Estimates, from a fitted model

For each compound: ML-estimated formation enthalpy [eV/atom]; ML-estimated total thermal conductivity [W/(m K)]; ML-estimated melting temperature [K]; ML-estimated bulk modulus [gigapascals]; ML-estimated volume per atom [Å³]
Mn2WO6 = -2.1 4.85 1806 168 10.88
NaTiBi2CO7 = -1.9 1.05 1180 78 12.95
Cs2NaDyBr6 = -2.2 0.50 1054 16.5 36.2
Ca2ErAl2H13 = -0.38 3.23 991 54 9.66
KMoO6 = -1.3 1.53 654 22.7 15.52
PO4Br = -1.1 2.99 524 19.2 15.28
cubic SrSb [No. 225] = -1.1 1.82 1510 38.1 36.1
TmRh2Ge2 = -0.9 18.3 1838 144 16.97
Hf2Si5 = -0.56 21.8 1852 140 15.95
samarium oxide fluoride = -4.2 4.87 2456 131 14.15
Rb5ReN4 = -0.35 1.44 927 26.2 24.4
Ce2As = -1.1 3.72 1960 57 27.8
Na3Ru2I9 = -0.66 0.70 615 13.1 35.5
H4IrBrO4 = -0.8 2.21 571 28.6 11.38
Na4WO5 = -2.2 2.40 1353 63 12.32
Si3Ni2 = -0.35 51 1403 160 12.89
Mg3Si4Pb9O20 = -2.1 1.40 1251 58 15.34
La4Sb19 = -0.51 8.3 1054 48.2 30.2
BaS3O7 = -1.8 1.54 582 20.3 16.24
FeAg7Te3S2 = -0.18 0.270 993 53 22.1
NaZn0.99Sn0.01F3 = -2.8 3.14 1041 68 11.71
diphosphorus trisulfide = -0.25 2.91 576 13.7 23.1
ScIO = -2.8 4.04 1669 39.8 22.6
La6Ni7Ge16 = -0.70 19.6 1467 103 18.44
K3YS3 = -1.8 1.89 1316 29.8 29.5
Fe5Si4 = -0.35 4.84 1509 183 11.64
YAl3Br12 = -1.6 0.61 485 9.3 34.5
Ce2In5 = -0.55 11.9 1436 65 26.6
SrSe6S13 = -0.21 1.22 502 12.9 26.8
DyO13 = -0.49 1.44 449 18.2 14.83
V2Pb = 0.07 5.6 1463 118 16.63
PtGa3 = -0.47 15.0 900 116 16.81